Rough figures, taken from calculations and perturbed at random

ferroelectric orthorhombic HfO2, nearest-neighbour pair of Sr substituting for Hf and N on the O sublattice by approximate HSE06 → thermodynamic -2/-3 level above the valence band 2.96 eV
sapphire (Al2O3), Zn on Al's site next to a vacancy of Al by approximate HSE06 (remark: Zn_Al–v_Al can rearrange into a lower defect; v_Al can rearrange into a lower defect) → pair binding energy (Zn_Al(-1) + v_Al(0) → Zn_Al–v_Al(-1)) 0.61 eV
HfZrO4 [Pc], Al on Hf's site next to F on O's site, an ordered alloy by approximate HSE06 → complex binding energy for total charge -2 0.54 eV
Si-I, Pt atom occupying a Si site beside Bi on the Si site by approximate HSE06 (remark: Bi_Si–Pt_Si(-1) has rearranged away from the named sites) → thermodynamic charge transition level (0/-1) from the valence band 0.48 eV